| compound | method | remark | mean coordination of the cations |
|---|---|---|---|
| melt-quenched amorphous K0.94Sr0.06O0.53 | ML-r2SCAN+rVV10 | a learned potential made the glass | 5.09 |
| melt-quenched amorphous B0.64Al0.36O1.5 | ML-r2SCAN+rVV10 | a learned potential made the glass | 3.56 |
| melt-quenched amorphous Si0.67Ti0.26P0.07O2.035 | ML-r2SCAN+rVV10 | a learned potential made the glass | 4.15 |
| melt-quenched amorphous Sc0.44La0.22Ti0.2Si0.14O1.67 | ML-r2SCAN+rVV10 | a learned potential made the glass | 5.88 |
| amorphous Si52Al37Zr11 oxide | ML-r2SCAN+rVV10 | a learned potential made the glass | 4.31 |
| melt-quenched amorphous Zr0.61Si0.23Y0.16OxNy (N/(N+O) = 0.08) | ML-r2SCAN+rVV10 | a learned potential made the glass | 5.87 |
| amorphous Hf63Si23Al14 oxide | ML-r2SCAN+rVV10 | a learned potential made the glass | 5.53 |
| melt-quenched amorphous Ti0.45Te0.37Ge0.18O2 | ML-r2SCAN+rVV10 | a learned potential made the glass | 4.68 |
| melt-quenched amorphous Zn0.74Sn0.17In0.09O1.215 | ML-r2SCAN+rVV10 | a learned potential made the glass | 4.63 |
| amorphous Zn49Sn46W5 oxide | ML-r2SCAN+rVV10 | a learned potential made the glass | 5.14 |
| amorphous Si44B35K21 oxide | ML-r2SCAN+rVV10 | a learned potential made the glass | 4.33 |
| melt-quenched amorphous Si0.7Y0.2Al0.1O1.85 | ML-r2SCAN+rVV10 | a learned potential made the glass | 4.47 |